Surrogate-model predictions

With ML-r²SCAN+rVV10, we obtain for iron diselenide (101) (Pnnm) grown on AgIn5Se8 (001) (P-42m) a work of separation of 0.6 J/m².

Calculations on gallium arsenate (01-12) (P3_121) grown on beryllium fluoride (10-10) (P3_121) with ML-r²SCAN+rVV10 yield a work of separation of 1.6 J/m².

Calculations on manganese arsenide (10-10) (P6_3/mmc) grown on rubidium auride oxide (110) (Pm-3m) with ML-r²SCAN+rVV10 (remark: this method failed a lab check: work of separation) yield a work of separation of 0.5 J/m².

Calculations on Ti8C5 (01-15) (R-3m) grown on indium (001) (I4/mmm) with ML-r²SCAN+rVV10 yield a work of separation of 2.4 J/m².

With ML-r²SCAN+rVV10, we obtain for Pm-3m NbO(100) on I4/mmm TiH2(112) a work of separation of 3.6 J/m².

Calculations on CuMnAs (001) (P4/nmm) grown on YRh2 (111) (Fd-3m) with ML-r²SCAN+rVV10 yield a work of separation of 3.3 J/m².

Calculations on Bi3Se4 (0001) (R-3m) grown on magnesium bromide (0001) (P-3m1) with ML-r²SCAN+rVV10 (remark: this method failed a lab check: work of separation) yield a work of separation of 0.2 J/m².

With ML-r²SCAN+rVV10, we obtain for lanthanum fluorosulfide (001) (P4/nmm) grown on Si3Ge (110) (P-4m2) [diamond structure (100)] a work of separation of 1 J/m².

With ML-r²SCAN+rVV10, we obtain for tungsten disilicide (101) (I4/mmm) grown on Pd2B (110) (Pnnm) a work of separation of 2.7 J/m².